Ag$_3$CuLa$_2$ (space group Fmmm) by ML-r2SCAN → average interband contribution to Im(ε) in the 800–2500 nm range 41.2
HfTiCuIn (space group F-43m) by ML-r2SCAN → average interband contribution to Im(ε) in the 800–2500 nm range 37.7
CdPt$_5$ (space group P4/mmm) by ML-r2SCAN → average interband contribution to Im(ε) in the 800–2500 nm range 56.1
Sn2Au2In5 (space group C2/m) by ML-r2SCAN → average interband contribution to Im(ε) in the 800–2500 nm range 74.8
NiTaHf$_2$ (space group P4/mmm) by ML-r2SCAN → average interband contribution to Im(ε) in the 800–2500 nm range 52.4
IrO3 (space group Pm-3m) by ML-r2SCAN → average interband contribution to Im(ε) in the 800–2500 nm range 23.4
WSn$_6$Ag$_4$V$_7$Pm (space group Pmmm) by ML-r2SCAN → average interband contribution to Im(ε) in the 800–2500 nm range 33.4
Al$_7$AuSr$_2$ (space group P$\bar{4}$m2) by ML-r2SCAN → average interband contribution to Im(ε) in the 800–2500 nm range 27.6
Pt$_3$Ni$_3$Co$_6$Nb$_5$C$_3$N$_4$ (space group P31m) by ML-r2SCAN → average interband contribution to Im(ε) in the 800–2500 nm range 45.3
Zn$_2$Pd$_8$Zr (space group C2/m) by ML-r2SCAN → average interband contribution to Im(ε) in the 800–2500 nm range 44.9
Zn$_{11}$YSi (space group C2/m) by ML-r2SCAN → average interband contribution to Im(ε) in the 800–2500 nm range 54.7
Ni$_3$PBi (space group C2/m) by ML-r2SCAN → average interband contribution to Im(ε) in the 800–2500 nm range 40.6
MoPd$_3$Ba$_2$Si$_4$ (space group P$\bar{4}$m2) by ML-r2SCAN → average interband contribution to Im(ε) in the 800–2500 nm range 30.0
La2RhCuIn (space group Imm2) by ML-r2SCAN → average interband contribution to Im(ε) in the 800–2500 nm range 37.8
PtRhMoW (space group Pmmm) by ML-r2SCAN → average interband contribution to Im(ε) in the 800–2500 nm range 44.5
Ag$_2$BaTeSe$_4$ (space group I222) by ML-r2SCAN+rVV10 → average interband contribution to Im(ε) in the 800–2500 nm range 7.1
Cu$_4$CaB (space group F$\bar{4}$3m) by ML-r2SCAN → average interband contribution to Im(ε) in the 800–2500 nm range 34.4
Ca3Mg9Pd6Pt2 (space group C2/m) by ML-r2SCAN → average interband contribution to Im(ε) in the 800–2500 nm range 44.1
Bi$_6$ZnLa (space group P4/mmm) by ML-r2SCAN → average interband contribution to Im(ε) in the 800–2500 nm range 60.3
Mo$_5$Rh$_4$ (space group P4/mbm) by ML-r2SCAN → average interband contribution to Im(ε) in the 800–2500 nm range 68.1
Ga$_4$In$_2$Ca$_3$ (space group C2/m) by ML-r2SCAN → average interband contribution to Im(ε) in the 800–2500 nm range 25.0
Sn$_2$Ga$_2$Ba (space group P$\bar{3}$m1) by ML-r2SCAN → average interband contribution to Im(ε) in the 800–2500 nm range 20.6
AuVMg$_2$N (space group P4/mmm) by ML-r2SCAN → average interband contribution to Im(ε) in the 800–2500 nm range 25.1
Au$_2$Pd$_2$Zr (space group C2/m) by ML-r2SCAN → average interband contribution to Im(ε) in the 800–2500 nm range 23.3